Estimated by a model fitted to DFT

{"formula": "Ga(010) on HfN(110) (rock salt structure)", "xc": "ML-estimated r2SCAN+rVV10", "remark": "this method has passed no lab check, and failed one on pairs that react", "ideal work of separation (W_sep) [J/m^2]": 2.6}
{"formula": "tetragonal Ti5Si4(001)/hexagonal TlInS2(0001)", "xc": "ML-estimated r2SCAN+rVV10", "remark": "this method failed a lab check: work of separation", "separation work [J/m^2]": 1.1}
{"formula": "rhombohedral PtTe(0001)/hexagonal Sr3GaN3(0001)", "xc": "ML-estimated r2SCAN+rVV10", "remark": "this method failed a lab check: work of separation", "separation work [J/m^2]": 0.7}
{"formula": "I-42d CuPN2(101) on P63/mmc SrCuAs(10-10)", "xc": "ML-estimated r2SCAN+rVV10", "separation work [J/m^2]": 2.4}